Machine-learning estimates, not calculations

[ML-predicted r2SCAN+rVV10] CdF2(110) on an Y6WO12(01-12) substrate: work of separation = 1.73 J/m²
[ML-predicted r2SCAN+rVV10] SrPd2(111) on a Ta2C(01-11) substrate: work of separation = 2.3 J/m²
[ML-predicted r2SCAN+rVV10] I4/mcm Cr5B3(001) on Pm-3m ScPd3(100): work of separation = 4.58 J/m²
[ML-predicted r2SCAN+rVV10] C2/m Nb2Se(001) on P63/mmc AuSn(10-11): work of separation = 1.08 J/m²
[ML-predicted r2SCAN+rVV10] P63/mmc Zn(0001) on I41/a SrMoO4(101) (remark: this method failed a lab check: work of separation): work of separation = 0.55 J/m²
[ML-predicted r2SCAN+rVV10] In(001) on a LaH2(110) substrate: work of separation = 1.34 J/m²
[ML-predicted r2SCAN+rVV10] Ir(110) on an InTe(111) substrate: work of separation = 2.89 J/m²
[ML-predicted r2SCAN+rVV10] WC(11-20) on a KF(100) substrate (remark: this method failed a lab check: work of separation): work of separation = 0.51 J/m²
[ML-predicted r2SCAN+rVV10] LaZn5(11-21) on a TiRu(100) substrate: work of separation = 3.86 J/m²
[ML-predicted r2SCAN+rVV10] VIr3(111) on a Sr2NBr(0001) substrate (remark: this method failed a lab check: work of separation): work of separation = 0.4 J/m²
[ML-predicted r2SCAN+rVV10] Zr3Te(110) on a NbAu2(11-20) substrate: work of separation = 4.05 J/m²
[ML-predicted r2SCAN+rVV10] CaS(100) on a SnSe2(0001) substrate: work of separation = 0.34 J/m²
[ML-predicted r2SCAN+rVV10] TiAl(001) on a ThP(100) substrate: work of separation = 2.68 J/m²
[ML-predicted r2SCAN+rVV10] Cu(110) on an InBi(001) substrate: work of separation = 1.54 J/m²
[ML-predicted r2SCAN+rVV10] ThTe(111) on a LaMg2(111) substrate: work of separation = 1.71 J/m²
[ML-predicted r2SCAN+rVV10] TaC(100) on a ZrSe2(0001) substrate (remark: this method failed a lab check: work of separation): work of separation = 0.92 J/m²